Estimates for ideal, clean interfaces

[surrogate r2SCAN+rVV10] C2/m Ni3Sn4(100)/Pna2_1 ZnGeN2(010) (remark: this method failed a lab check: work of separation): work of separation = 2.17 J/m²
[surrogate r2SCAN+rVV10] P21/m TaSe3(10-2) on Pnma Sr3GeO(100) (remark: this method failed a lab check: work of separation): work of separation = 1.41 J/m²
[surrogate r2SCAN+rVV10] P-6m2 MoC(10-10)/P-1 Nb2Se9(001) (remark: this method failed a lab check: work of separation): work of separation = 0.99 J/m²
[surrogate r2SCAN+rVV10] P3121 BaZnO2(0001) on R-3c Al6Ge5(10-11): work of separation = 1.69 J/m²
[surrogate r2SCAN+rVV10] P-31c Ti6O(0001)/Fm-3m HoTe(100): work of separation = 2.21 J/m²
[surrogate r2SCAN+rVV10] P-6m2 MoP(10-11) on Fm-3m TaN(100): work of separation = 3.31 J/m²
[surrogate r2SCAN+rVV10] I-4 Zr3Te(100)/Pm-3m SrTiO3(100) (remark: this method failed a lab check: work of separation): work of separation = 2.66 J/m²
[surrogate r2SCAN+rVV10] Pm-3m Pd3Sn(100)/Cmc2_1 Rb2Se3(010) (remark: this method failed a lab check: work of separation): work of separation = 1.39 J/m²
[surrogate r2SCAN+rVV10] Fd-3m ZrMo2(111) on R-3m TlBiTe2(0001) (remark: this method failed a lab check: work of separation): work of separation = 1.7 J/m²
[surrogate r2SCAN+rVV10] Fd-3m YIr2(100)/I-4 Cu2ZnSnS4(100) (remark: this method failed a lab check: work of separation): work of separation = 2.74 J/m²
[surrogate r2SCAN+rVV10] Pnma NaMgF3(101)/Pa-3 SrN2O6(100): work of separation = 0.68 J/m²
[surrogate r2SCAN+rVV10] P42/mnm IrO2(101) on F-43m SiC(100) (remark: this method failed a lab check: work of separation): work of separation = 5.38 J/m²